A fitted model's guesses

Ca3Ag3P2As (I4cm); ML-r²SCAN; shear modulus: 39.5 GPa
Zn2TeS (P41212); ML-r²SCAN+rVV10; shear modulus: 26.0 GPa